Output of a DFT surrogate for known or invented materials:

CdZnSe2 (P-4m2), Cd migration by the interstitial mechanism, charge: 2, path: the easiest; ML-r2SCAN+rVV10 on a learned potential's paths; migration barrier 0.47 eV
PdNiO2 (R-3m), interstitial O (O_i) diffusion, path: the easiest; ML-r2SCAN+U on a learned potential's paths; migration barrier 1.06 eV
Ni2SiTe4 (Pm), interstitial Si (Si_i) diffusion, path: the easiest; ML-r2SCAN+rVV10 on a learned potential's paths; migration barrier 0.64 eV
CoPt3 (Cmmm), Pt diffusion via vacancies, path: the easiest; ML-r2SCAN on a learned potential's paths; migration barrier 1.30 eV
Re3Os4 (P21/c), Os diffusion via vacancies, ion charge: -2, path: the easiest; ML-r2SCAN+rVV10 on a learned potential's paths; migration barrier 2.83 eV
Pd3W (Pm-3m), Pd diffusion via vacancies, path: the easiest; ML-r2SCAN on a learned potential's paths; migration barrier 0.99 eV
Ba2Ag2NiO2Se2 (I4/mmm), Ag diffusion via vacancies, ion charge: 1, path: the easiest; ML-r2SCAN on a learned potential's paths; migration barrier 0.13 eV
Tl2NpBr2Cl4 (C2/m), Np diffusion via vacancies, ion charge: 1, path: the easiest; ML-HSE06 on a learned potential's paths; migration barrier 1.75 eV
Li4HgAs2 (R-3m), Hg diffusion via vacancies, ion charge: 2, path: the easiest; ML-r2SCAN on a learned potential's paths; migration barrier 0.78 eV
Li3SnSb3Te7 (R3), Li diffusion via vacancies, ion charge: 1, path: the easiest; ML-r2SCAN on a learned potential's paths; migration barrier 0.59 eV
Sb2O2Te (I4/mmm), O diffusion via vacancies, ion charge: -2, path: the easiest; ML-r2SCAN on a learned potential's paths; migration barrier 0.52 eV
Cu29O16 (R-3m), O migration by the vacancy mechanism, path: the easiest; ML-r2SCAN on a learned potential's paths; migration barrier 0.65 eV